| Crystal | Symmetry | Method | Lattice contribution to the permittivity ε_latt |
|---|---|---|---|
| MgCdSnS4 | I-4 | ML-r²SCAN and r²SCAN+rVV10 | 3.02 |